According to ML-r2SCAN with hybrid band edges, amorphous Hf0.9La0.1O1.95 on monolayer MoTe2 (remark: a learned potential made the glass; this method failed a lab check) has an electron barrier of 1.98 eV.
At the ML-r2SCAN with hybrid band edges level, amorphous Ta0.7Zr0.3O2.35 on monolayer WS2 (remark: a learned potential made the glass; this method failed a lab check) shows an electron barrier of 0.83 eV.
At the ML-r2SCAN with hybrid band edges level, Zr0.9Si0.1O2/GaP (remark: a learned potential made the glass; this method failed a lab check) shows an electron barrier of 1.10 eV.
According to ML-r2SCAN with hybrid band edges, Ti0.9Si0.1O1.22N0.52/4H-SiC (remark: a learned potential made the glass; this method failed a lab check) has an electron barrier of -0.71 eV.
According to ML-r2SCAN with hybrid band edges, amorphous Sr0.7Nb0.3O1.45 on monolayer WSe2 (remark: a learned potential made the glass; this method failed a lab check) has an electron barrier of 2.65 eV.
At the ML-r2SCAN with hybrid band edges level, La0.6Al0.4O0.91N0.39/1L MoS2 (remark: a learned potential made the glass; this method failed a lab check) shows an electron barrier of 2.69 eV.
According to ML-r2SCAN with hybrid band edges, amorphous In0.6La0.4O1.5 on GaN (remark: a learned potential made the glass; this method failed a lab check) has an electron barrier of -0.53 eV.
At the ML-r2SCAN with hybrid band edges level, Mg0.9Hf0.1O1.1/Si3Ge (remark: a learned potential made the glass; this method failed a lab check) shows an electron barrier of 1.72 eV.
According to ML-r2SCAN with hybrid band edges, Ca0.7Be0.3O/GaN (remark: a learned potential made the glass; this method failed a lab check) has an electron barrier of 1.39 eV.
At the ML-r2SCAN with hybrid band edges level, Ga0.8Al0.2O1.5/1L WSe2 (remark: a learned potential made the glass; this method failed a lab check) shows an electron barrier of -0.39 eV.
According to ML-r2SCAN with hybrid band edges, Sc0.6B0.4O0.91N0.39/GaN (remark: a learned potential made the glass; this method failed a lab check) has an electron barrier of 2.06 eV.
At the ML-r2SCAN with hybrid band edges level, Sc0.8Y0.2O1.5/1L WSe2 (remark: a learned potential made the glass; this method failed a lab check) shows an electron barrier of 2.28 eV.